1. Y(0001) deposited on N-terminated δ-MoN-type MoN(112̄0): ML-r2SCAN+rVV10 (remark: this method failed a lab check) work of separation (WoS) 3.64 J m-2